Approximate values from a learned model.

## LaScTi₁₆Co₃Pt₂ (space group I4̄m2, tetragonal)
ML-r2SCAN meta-GGA results
DOS(EF): 0.96 per eV per atom

## Cu₃Ag₂Zn₄ (space group C2/m, monoclinic)
ML-r2SCAN meta-GGA results
DOS(EF): 0.246 per eV per atom

## Sc₂NbGe₂ (space group P4/mbm, tetragonal)
ML-r2SCAN meta-GGA results
DOS(EF): 0.396 per eV per atom

## TaPd4Au4 (space group I4/mmm)
ML-r2SCAN meta-GGA results
DOS(EF): 0.358 per eV per atom

## Ba₂Ti₂O₅ (space group P4/mmm, tetragonal)
ML-r²SCAN+U results
DOS(EF): 0.137 per eV per atom

## YPd2 (space group Pnma)
ML-r²SCAN+rVV10 results
DOS(EF): 0.360 per eV per atom

## Y2Zr6Mn7Nb (space group Amm2)
ML-r2SCAN meta-GGA results
DOS(EF): 0.84 per eV per atom

## CaPm₂TlN (space group P4/mmm, tetragonal)
ML-r²SCAN+rVV10 results
DOS(EF): 0.127 per eV per atom

## SrZn₂GaSi (space group I4mm, tetragonal)
ML-r2SCAN meta-GGA results
DOS(EF): 0.216 per eV per atom

## Mg5Zn2SiNi6Ir10 (space group P21/m)
ML-r2SCAN meta-GGA results
DOS(EF): 0.623 per eV per atom

## LaMnRuC2 (space group I-4m2)
ML-r2SCAN meta-GGA results
DOS(EF): 0.436 per eV per atom

## LaMn₃Hg₃Pd₅Au (space group I4mm, tetragonal)
ML-r2SCAN meta-GGA results
DOS(EF): 0.388 per eV per atom

## Co3Al (space group Pmmm)
ML-r2SCAN meta-GGA results
DOS(EF): 0.652 per eV per atom

## Cu₃Al₂Ir₄ (space group C2/c, monoclinic)
ML-r2SCAN meta-GGA results
DOS(EF): 0.529 per eV per atom

## Sr2Ag4GaAl3 (space group P-4m2)
ML-r2SCAN meta-GGA results
DOS(EF): 0.473 per eV per atom

## Na2InBi5 (space group I4/mmm)
ML-r²SCAN+rVV10 results
DOS(EF): 0.470 per eV per atom